Os₃Ir [P6₃/mmc], (0001) surface plane / ML-RPBE / DFT-RPBE adsorption energy E_ads of O: 0.1 eV
ScNb2O2N3 [Cmcm], at 300 K / ML-DFT-r2SCAN / kL (no isotope scattering): 13 W/m·K
KAl3SnP4 [P63mc] / ML-DFT-HSE06 / ε∞: 7.6
TaFeGe [Pnma], (301) surface plane / ML-RPBE / E_ads of CO (RPBE): -1.8 eV